Crystal & Symmetry & Case & Theory & Result \\
\hline
Sc$_6$SiTe$_3$Se$_2$ & C2/m, No. 12 & - & ML-r²SCAN & electrical resistivity times electron mean free path (ρ·λ) for transport along the best axis 16.7 ×10⁻¹⁶ Ω m² \\
SeOF$_2$ & P2$_1$, No. 4 & - & ML-r²SCAN & lower limit of lattice thermal conductivity 0.542 W m-1 K-1 \\
K$_3$Gd(CO$_3$)$_3$ & Ama2, No. 40 & - & ML-r²SCAN & vibrational contribution to the free energy at 298 K 57 meV/atom \\
AuIn$_5$Te$_8$ & P$\bar{4}$2m, No. 111 & - & ML-HSE & mean atomic volume 35.7 Å³/atom \\
HfPBa4 & P-42c & - & ML-r2SCAN+rVV10 & universal anisotropy factor A$_U$ 1.83 \\
LiAlCuSi$_2$Te$_6$ & C2/c, No. 15 & - & ML-HSE & magnetic moment 0.000 μB per atom \\
K2TiMnNi2O7 & Cmc21 & - & ML-r2SCAN+U & average sound velocity 3.49 km s⁻¹ \\
CaSrNi$_4$Si$_4$ & P4/mmm, No. 123 & (001) face & ML-r²SCAN & isotropic surface stress f (tensile positive) 0.86 N/m \\
β-K$_2$SO$_4$ (100) on a monoclinic ZrS$_3$ (001) substrate & - & - & ML-r2SCAN+rVV10 with HSE06 band edges & CBO (K$_2$SO$_4$ − ZrS$_3$) 5.58 eV \\
AuCuSi & Pnma, No. 62 & - & ML-r²SCAN & energy of the lowest plasmon mode 16.0 eV \\
La$_2$P$_3$ & P2$_1$/c, No. 14 & - & ML-r2SCAN+rVV10 & energy offset between the first and second valence bands 0.004 eV \\
Yb5Ru2O12 & C2/m & - & ML-r²SCAN & vibrational contribution to the free energy at 600 K -58 meV/atom \\